According to ML-HSE06, AlGe2S in P-3m1 has an estimated E$_{g}$ of 0.86 eV. According to ML-HSE06, K$_{6}$BaO$_{4}$ in #186 has an estimated E$_{g}$ of 3.02 eV. According to ML-HSE06, ZrCrFeSe5 in P3m1 has an estimated E$_{g}$ of 0.11 eV. At the ML-HSE06 level, K$_{6}$Mg$_{2}$ZnTe$_{6}$ in #115 shows an estimated E$_{g}$ of 2.60 eV. According to ML-HSE06, K$_{2}$Cu$_{7}$SbTe$_{6}$ in #8 has an estimated E$_{g}$ of 0.13 eV. According to ML-HSE06, TlErSe$_{2}$ in #166 (remark: 4f levels left out) has an estimated E$_{g}$ of 1.64 eV. At the ML-GW (G₀W₀@HSE06) level, Cu$_{4}$Si$_{4}$Sb$_{4}$SeS$_{3}$ in #6 shows an estimated E$_{g}$ of 0.79 eV. According to ML-HSE06, CsNaMgS$_{2}$ in #119 has an estimated E$_{g}$ of 3.96 eV. At the ML-HSE06 level, Mg$_{3}$Y$_{10}$N$_{12}$ in #146 shows an estimated E$_{g}$ of 1.72 eV. At the ML-HSE06 level, SmMg2H7 in P41212 (remark: 4f levels left out) shows an estimated E$_{g}$ of 3.15 eV. At the ML-HSE06 level, Sn$_{2}$NBr in #15 shows an estimated E$_{g}$ of 1.07 eV. At the ML-HSE06 level, RbNa$_{3}$Zr$_{2}$Mo$_{6}$O$_{24}$ in #15 shows an estimated E$_{g}$ of 4.83 eV. At the ML-HSE06 level, SrHg$_{3}$Te$_{3}$ in #71 shows an estimated E$_{g}$ of 0.45 eV. According to ML-HSE06, Sr$_{3}$Ca$_{2}$Bi$_{5}$As$_{5}$O$_{25}$ in #2 has an estimated E$_{g}$ of 4.52 eV. According to ML-HSE06, Cu$_{7}$Sn$_{6}$O$_{19}$ in #2 has an estimated E$_{g}$ of 2.89 eV. According to ML-HSE06, Mg$_{6}$ReO$_{8}$ in #225 has an estimated E$_{g}$ of 2.92 eV.